Surrogate-model predictions

With ML-predicted HSE06, we obtain for a H interstitial beside Lu replacing a Cu atom in cuprite Cu2O a binding energy (positive if they attract) (between neutral defects) of 0.78 eV.

With ML-estimated HSE06, we obtain for a Zn atom occupying a Mo site beside N substituting for S in 2H-MoS2 (space group P63/mmc) an equilibrium binding energy at the valence band's top of 0.32 eV.